# Learned estimates of DFT results for real and hypothetical materials (not simulated directly)

Compound  Symmetry  Functional  Result
V2SnNaS4  P-3m1  ML-DFT (r2SCAN)  bare plasma frequency ωpl 2.7 eV
InAgPdZr  P2/c  ML-DFT (r2SCAN)  bare plasma frequency ωpl 3.4 eV
Ir6SnGe4  P-6m2  ML-DFT (r2SCAN)  bare plasma frequency ωpl 3.2 eV
RuAg3Be3Mg5  R-3m  ML-DFT (r2SCAN)  bare plasma frequency ωpl 4.8 eV
Hf2Pt9Cd  P2/m  ML-DFT (r2SCAN)  bare plasma frequency ωpl 3.6 eV
GaNiHf6Sb  P-6  ML-DFT (r2SCAN)  bare plasma frequency ωpl 3.2 eV
GaIrCa  Imma  ML-DFT (r2SCAN)  bare plasma frequency ωpl 4.7 eV
MnRuCaC2  I-4m2  ML-DFT (r2SCAN)  bare plasma frequency ωpl 3.6 eV
RhSc2Ge2  C2/m  ML-DFT (r2SCAN)  bare plasma frequency ωpl 2.7 eV
ZrHf2ScAs4  P2/m  ML-DFT (r2SCAN)  bare plasma frequency ωpl 5.1 eV
Cu2Sn  Fd-3m  ML-r2SCAN, from the Fermi surface  mean plasma frequency 7.1 eV
Pd4Al3In  R-3m  ML-DFT (r2SCAN)  bare plasma frequency ωpl 7.5 eV